Machine-learning estimates, not calculations

F-43m GaAs(111)A on C2/c LaNbO4(22-1) by ML-predicted r2SCAN+rVV10 → work of separation 0.81 J m-2
orthorhombic SrRuO3(010)/cubic RbBr(100) by ML-predicted r2SCAN+rVV10 (remark: this method failed a lab check: work of separation) → work of separation 0.53 J m-2
cubic Ir(110)/orthorhombic GeSe(100) by ML-predicted r2SCAN+rVV10 (remark: this method failed a lab check: work of separation) → work of separation 2.78 J m-2
rhombohedral AgScO2(01-12)/orthorhombic LaAsTe(101) by ML-predicted r2SCAN+rVV10 → work of separation 0.87 J m-2
Fd-3m ZrMo2(110) on F-43m GaN(110) by ML-predicted r2SCAN+rVV10 (remark: this method failed a lab check: work of separation) → work of separation 3.69 J m-2
hexagonal Hf(10-11)/hexagonal SrAg5(10-10) by ML-predicted r2SCAN+rVV10 → work of separation 2.67 J m-2
hexagonal Ho(0001)/cubic NbO(100) by ML-predicted r2SCAN+rVV10 → work of separation 3.13 J m-2
tetragonal ThOS(001)/cubic RuS2(100) by ML-predicted r2SCAN+rVV10 → work of separation 1.66 J m-2
cubic LaCd(100)/L12 NbRh3(110) by ML-predicted r2SCAN+rVV10 → work of separation 4.23 J m-2
rhombohedral RbLaO2(0001)/hexagonal GaN(0001)A by ML-predicted r2SCAN+rVV10 → work of separation 0.65 J m-2
Ag(111) on B-terminated MgB2(10−14) by ML-predicted r2SCAN+rVV10 (remark: this method has passed no lab check, and failed one on pairs that react) → work of separation 1.77 J m-2
tetragonal NbTe4(100)/4H-CdBr2(0001) by ML-predicted r2SCAN+rVV10 (remark: this method failed a lab check: work of separation) → work of separation 0.24 J m-2
fcc Ag(110)/monoclinic ZrSe3(001) by ML-predicted r2SCAN+rVV10 (remark: this method failed a lab check: work of separation) → work of separation 0.99 J m-2
hexagonal TaB2(0001)/cubic CuBr(111)A by ML-predicted r2SCAN+rVV10 (remark: this method failed a lab check: work of separation) → work of separation 1.58 J m-2
cubic VH2(110)/orthorhombic BaCu2Se2(100) by ML-predicted r2SCAN+rVV10 (remark: this method failed a lab check: work of separation) → work of separation 1.73 J m-2
hexagonal HfB2(0001)/hexagonal NbAu2(10-11) by ML-predicted r2SCAN+rVV10 → work of separation 4.64 J m-2